| Formula | Functional | Electron barrier height [eV] |
|---|---|---|
| LaOCl (001) covered by Cu (001) | ML-r²SCAN+rVV10 with HSE06 band edges | 1.57 |
| Ca-terminated CaZrO3 (010) covered by Au (001) | ML-r²SCAN+rVV10 with HSE06 band edges | 2.83 |
| SnO2 (101) covered by V (110) | ML-r²SCAN+rVV10 with HSE06 band edges | -0.31 |
| LaAlO3 (10−14) covered by Cu3Au (111) | ML-r²SCAN+rVV10 with HSE06 band edges | 1.72 |